According to ML-r2SCAN with HSE06 band edges, a Nb<sub>5</sub>Si<sub>3</sub>/GaSb(110) Schottky contact (remark: this method failed a lab check) has an n-type SBH of 0.31 eV.
At the ML-r2SCAN with HSE06 band edges level, a Co/AlGaN<sub>2</sub>(0001) Schottky contact (remark: this method failed a lab check) shows an n-type SBH of 2.24 eV.
At the ML-r2SCAN with HSE06 band edges level, a Ta<sub>5</sub>B<sub>6</sub>/diamond(111) Schottky contact (remark: this method failed a lab check) shows an n-type SBH of 4.40 eV.
At the ML-r2SCAN with HSE06 band edges level, a Zr/ZnO(0001) Schottky contact (remark: this method failed a lab check) shows an n-type SBH of 0.02 eV.
According to ML-r2SCAN with HSE06 band edges, Y on 6H-SiC(0001) (remark: this method failed a lab check) has an n-type SBH of 0.89 eV.
At the ML-r2SCAN with HSE06 band edges level, YPt3 on AlGaN2(0001) (remark: this method failed a lab check) shows an n-type SBH of 2.05 eV.
At the ML-r2SCAN with HSE06 band edges level, LaPt2 on ZnO(000-1) (remark: this method failed a lab check) shows an n-type SBH of 0.05 eV.
According to ML-r2SCAN with HSE06 band edges, a VNi<sub>2</sub>/BeTe(001) Schottky contact (remark: this method failed a lab check) has an n-type SBH of 2.15 eV.
According to ML-r2SCAN with HSE06 band edges, a Nb<sub>2</sub>AlC/InAlAs<sub>2</sub>(110) Schottky contact (remark: this method failed a lab check) has an n-type SBH of 0.27 eV.
At the ML-r2SCAN with HSE06 band edges level, a La<sub>3</sub>Sn<sub>7</sub>/CdZnTe<sub>2</sub>(001) Schottky contact (remark: this method failed a lab check) shows an n-type SBH of 0.21 eV.
According to ML-r2SCAN with HSE06 band edges, AuZn on AlN(000-1) (remark: this method failed a lab check) has an n-type SBH of 3.34 eV.
At the ML-r2SCAN with HSE06 band edges level, a Tl/GaN(000-1) Schottky contact (remark: this method failed a lab check) shows an n-type SBH of 2.28 eV.
According to ML-r2SCAN with HSE06 band edges, a Ti<sub>5</sub>Sn<sub>3</sub>/diamond(111) Schottky contact (remark: this method failed a lab check) has an n-type SBH of 3.90 eV.
At the ML-r2SCAN with HSE06 band edges level, Hf5Si3 on Si(001), with segregated Sb (remark: this method failed a lab check) shows an n-type SBH of 0.29 eV.
At the ML-r2SCAN with HSE06 band edges level, YB12 on SiGe(110) (remark: this method failed a lab check) shows an n-type SBH of 0.64 eV.
At the ML-r2SCAN with HSE06 band edges level, WB2 on O-terminated diamond(110) (remark: this method failed a lab check) shows an n-type SBH of 3.46 eV.
At the ML-r2SCAN with HSE06 band edges level, a TiSb<sub>2</sub>/InGaP<sub>2</sub>(110) Schottky contact (remark: this method failed a lab check) shows an n-type SBH of 0.82 eV.
According to ML-r2SCAN with HSE06 band edges, a HfMo<sub>2</sub>/CdTe(001) Schottky contact (remark: this method failed a lab check) has an n-type SBH of 0.45 eV.
According to ML-r2SCAN with HSE06 band edges, a WN/InP(001) Schottky contact (remark: this method failed a lab check) has an n-type SBH of 0.19 eV.
At the ML-r2SCAN with HSE06 band edges level, a Ta<sub>2</sub>Ni/SiGe(001) Schottky contact (remark: this method failed a lab check) shows an n-type SBH of 0.64 eV.
According to ML-r2SCAN with HSE06 band edges, a Cu<sub>2</sub>Sb/AlN(10-10) Schottky contact (remark: this method failed a lab check) has an n-type SBH of 2.84 eV.
According to ML-r2SCAN with HSE06 band edges, a TiTe/H-terminated diamond(111) Schottky contact (remark: this method failed a lab check) has an n-type SBH of 4.79 eV.
At the ML-r2SCAN with HSE06 band edges level, Nb3Au on β-Ga2O3(100) (remark: this method failed a lab check) shows an n-type SBH of 0.26 eV.
At the ML-r2SCAN with HSE06 band edges level, TiCu2Al on GaN(10-10) (remark: this method failed a lab check) shows an n-type SBH of 0.66 eV.
At the ML-r2SCAN with HSE06 band edges level, a Mg/α-Ga<sub>2</sub>O<sub>3</sub>(11-20) Schottky contact (remark: this method failed a lab check) shows an n-type SBH of 0.08 eV.
At the ML-r2SCAN with HSE06 band edges level, a HfC/Si(110) Schottky contact, with In segregation (remark: this method failed a lab check) shows an n-type SBH of 0.46 eV.
At the ML-r2SCAN with HSE06 band edges level, a NbAl<sub>3</sub>/AlN(000-1) Schottky contact (remark: this method failed a lab check) shows an n-type SBH of 1.71 eV.
At the ML-r2SCAN with HSE06 band edges level, a ZrMo<sub>2</sub>/β-Ga<sub>2</sub>O<sub>3</sub>(100) Schottky contact (remark: this method failed a lab check) shows an n-type SBH of 0.25 eV.
According to ML-r2SCAN with HSE06 band edges, an In/N-terminated diamond(111) Schottky contact (remark: this method failed a lab check) has an n-type SBH of 0.55 eV.
At the ML-r2SCAN with HSE06 band edges level, a CaMg<sub>2</sub>/AlGaN<sub>2</sub>(000-1) Schottky contact (remark: this method failed a lab check) shows an n-type SBH of 1.80 eV.
According to ML-r2SCAN with HSE06 band edges, Zr2Ni on InGaAs2(001) (remark: this method failed a lab check) has an n-type SBH of -0.14 eV.
At the ML-r2SCAN with HSE06 band edges level, WIr3 on AlSb(001) (remark: this method failed a lab check) shows an n-type SBH of 1.06 eV.